Estimates from a network trained on simulations for known or invented materials (not first-principles results).

ML-r2SCAN+rVV10 run on amorphous W₀.₆₉Si₀.₃₁Ox (remark: a learned potential made the glass) finished: E_form = -2.39 eV per atom
ML-r2SCAN+rVV10 run on amorphous Ta₀.₇Hf₀.₂₁Si₀.₀₉Ox (remark: a learned potential made the glass) finished: E_form = -3.15 eV per atom
ML-r2SCAN+rVV10 run on amorphous In–Ge–As (44 at.% In, 37 at.% Ge and 19 at.% As) (remark: a learned potential made the glass) finished: E_form = -0.03 eV per atom
ML-r2SCAN+rVV10 run on amorphous aluminum indium lanthanum oxide (In/(Al+In+La) = 0.36, La/(Al+In+La) = 0.13) (remark: a learned potential made the glass) finished: E_form = -2.79 eV per atom